Learned estimates of DFT results (not simulated directly):

ML-r²SCAN run on Ca3Ag11 (Immm) (remark: without LO-TO splitting) finished: maximum zone-center phonon frequency (no LO-TO splitting) = 205 cm⁻¹
ML-r²SCAN+rVV10 run on a-MgO-B₂O₃-Sc₂O₃-GeO₂ (molar ratio 65.9:12:7.8:14.4) (remark: a learned potential made the glass) finished: formation energy E_f = -2.82 eV/atom
ML-r²SCAN+rVV10 run on Au₃Cu₂(101) surface (Pbcn) finished: work function = 5.00 eV
ML-HSE06 run on O₇Ta₂ (P2₁/m) finished: ε_inf = 3.88